Crystal & Symmetry & Method & Result \\
\hline
YIn2Ga2NiRu2 & C2/m & ML-r²SCAN & plasma frequency 3.52 eV \\
ScFePIr4Os & P-1 & ML-r²SCAN & plasma frequency 2.48 eV \\
Fe2Ni6Sb4Sn6Y15 & No. 162 & ML-r²SCAN & plasma frequency 1.51 eV \\
cerium vanadium telluride CeVTe4 & No. 12 & ML-r2SCAN+rVV10 & plasma frequency 2.30 eV \\
nickel copper germanide Ni8CuGe2 & No. 49 & ML-r²SCAN & plasma frequency 3.16 eV \\
PtNa2 intermetallic & No. 164 & ML-r²SCAN & plasma energy in r2SCAN 3.97 eV \\
AlCr15NSi9 & No. 123 & ML-r²SCAN & plasma frequency 2.03 eV \\
Sc2ZrIn3 & Imma & ML-r²SCAN & plasma frequency 3.41 eV \\
Al7Au3Ca2InMo2Zn9 & No. 99 & ML-r²SCAN & plasma frequency 3.82 eV \\
barium zinc arsenide Ba3Zn2As4 & No. 12 & ML-r²SCAN & plasma frequency 0.93 eV \\
yttrium arsenide Y5As3 & No. 193 & ML-r2SCAN+rVV10 & plasma frequency 2.38 eV \\
Ag3CFeGe2Y3 & No. 123 & ML-r²SCAN & plasma frequency 2.58 eV \\
NbRuRhSn intermetallic & No. 119 & ML-r²SCAN & plasma frequency 2.63 eV \\
gadolinium chromium silicide GdCr2Si2 & No. 139 & ML-r²SCAN & plasma frequency 3.29 eV \\
manganese platinum gallium nitride Mn2PtGaN & No. 123 & ML-r²SCAN & plasma frequency 3.45 eV \\
Ti4CuC2 & Cmcm & ML-r²SCAN & plasma frequency 2.84 eV \\
Au2Ca2Ge3MgMo10Nb14 & No. 5 & ML-r²SCAN & plasma frequency 2.32 eV \\
praseodymium iron germanide Pr3FeGe3 & No. 63 & ML-r²SCAN & plasma frequency 1.56 eV \\
ThHf2Co9 intermetallic & No. 166 & ML-r²SCAN & plasma frequency 2.60 eV \\
Ag5Ge2Te7 & No. 146 & ML-r2SCAN+rVV10 & plasma frequency 1.78 eV \\
CrNiSi & Pnma & ML-r²SCAN & plasma frequency 1.61 eV \\
Ni2TiGa intermetallic & No. 194 & ML-r²SCAN & plasma frequency 3.78 eV \\
Fe3Ir2Mo6RuSc12 & No. 139 & ML-r²SCAN & plasma frequency 2.95 eV \\
Ba2CuGe2Si & No. 69 & ML-r²SCAN & plasma frequency 1.20 eV \\
Ti2NiSi2 & Immm & ML-r²SCAN & plasma frequency 2.97 eV \\
Ca5Ir4Ni6Sn2Y & No. 2 & ML-r²SCAN & plasma frequency 2.25 eV \\
As8BaGe12O3Sn4 & No. 166 & ML-r2SCAN+rVV10 & plasma frequency 0.81 eV \\
La6Pb23Sn intermetallic & No. 38 & ML-r²SCAN & plasma frequency 3.55 eV \\
La3Sr2Al9 & Immm & ML-r²SCAN & plasma frequency 2.51 eV \\
Pd6NiAl2 & Fmmm & ML-r²SCAN & plasma frequency 5.03 eV \\
AuMg2In2 intermetallic & No. 139 & ML-r²SCAN & plasma frequency 7.86 eV \\
Lu6Ga3Co4Ru2 & P63mc & ML-r²SCAN & plasma frequency 1.75 eV \\